Estimated by a model fitted to DFT

| Formula | Method | Work of separation [J/m²] |
|---|---|---|
| trigonal SrZn<sub>2</sub>As<sub>2</sub>(10-11)/triclinic HZO(101) [baddeleyite (-101)] interface | ML-r2SCAN+rVV10 | 1.02 |